Output of a DFT surrogate for materials that may not exist (not simulated directly)

the SiO2/crystalline HfN interface was studied in ML-r²SCAN (remark: a learned potential made the glass), where its unrelaxed W_sep equals 0.72 J/m2. largely disordered LuNb on amorphous HfO2 was studied in ML-r²SCAN (remark: a learned potential made the glass), where its unrelaxed W_sep equals 4.28 J/m2. Pt3Ru on amorphous HfO2 was studied in ML-r²SCAN (remark: a learned potential made the glass), where its unrelaxed W_sep equals 1.64 J/m2. the HfO2/Co3Mo interface was studied in ML-r²SCAN (remark: a learned potential made the glass), where its unrelaxed W_sep equals 2.27 J/m2. the HfO2/crystalline MoVN2 interface was studied in ML-r²SCAN (remark: a learned potential made the glass), where its unrelaxed W_sep equals 1.96 J/m2. Ti3Al on amorphous ZrO2 with 7 O/nm² between them was studied in ML-r²SCAN (remark: a learned potential made the glass), where its unrelaxed W_sep equals 3.56 J/m2. the HfO2/crystalline VWC2 interface, with 2 interfacial O atoms per nm² was studied in ML-r²SCAN (remark: a learned potential made the glass), where its unrelaxed W_sep equals 2.62 J/m2. the Al2O3/Au3La interface, with 2 interfacial O atoms per nm² was studied in ML-r²SCAN (remark: a learned potential made the glass), where its unrelaxed W_sep equals 2.40 J/m2. Within ML-r²SCAN, the HfO2/crystalline Ta3OsN4 interface, with 4.5 interfacial O atoms per nm² (remark: a learned potential made the glass) is found to have an unrelaxed W_sep of 4.24 J/m2. Within ML-r²SCAN, crystalline HfSc on amorphous ZrO2 (remark: a learned potential made the glass) is found to have an unrelaxed W_sep of 4.96 J/m2. Within ML-r²SCAN, largely disordered Au3Cu on amorphous Al2O3 (remark: a learned potential made the glass) is found to have an unrelaxed W_sep of 0.68 J/m2. Ta3Mo on amorphous HfSiO4 was studied in ML-r²SCAN (remark: a learned potential made the glass), where its unrelaxed W_sep equals 2.18 J/m2. the Al2O3/crystalline Ti3WN4 interface, with 4.5 interfacial O atoms per nm² was studied in ML-r²SCAN (remark: a learned potential made the glass), where its unrelaxed W_sep equals 3.89 J/m2. Within ML-r²SCAN, the HfSiO4/Ta3V interface (remark: a learned potential made the glass) is found to have an unrelaxed W_sep of 2.37 J/m2. Within ML-r²SCAN, Co3Pt on amorphous HfO2 (remark: a learned potential made the glass) is found to have an unrelaxed W_sep of 1.90 J/m2. Within ML-r²SCAN, Zr3Al on amorphous HfO2 (remark: a learned potential made the glass) is found to have an unrelaxed W_sep of 3.33 J/m2. the Al2O3/Au3Ga interface was studied in ML-r²SCAN (remark: a learned potential made the glass), where its unrelaxed W_sep equals 0.84 J/m2. Within ML-r²SCAN, the HfO2/RuNb interface (remark: a learned potential made the glass) is found to have an unrelaxed W_sep of 2.86 J/m2. Within ML-r²SCAN, the Al2O3/Pt3Tc interface (remark: a learned potential made the glass) is found to have an unrelaxed W_sep of 1.51 J/m2. Within ML-r²SCAN, the ZrO2/crystalline Ir3Tc interface (remark: a learned potential made the glass) is found to have an unrelaxed W_sep of 1.87 J/m2. the HfO2/In3Ti interface was studied in ML-r²SCAN (remark: a learned potential made the glass), where its unrelaxed W_sep equals 0.99 J/m2. the HfO2/crystalline Tl interface, with 7 interfacial O atoms per nm² was studied in ML-r²SCAN (remark: a learned potential made the glass), where its unrelaxed W_sep equals 2.58 J/m2. the Al2O3/MoIr interface was studied in ML-r²SCAN (remark: a learned potential made the glass), where its unrelaxed W_sep equals 2.24 J/m2. Within ML-r²SCAN, the Al2O3/crystalline RuZn interface (remark: a learned potential made the glass) is found to have an unrelaxed W_sep of 1.24 J/m2.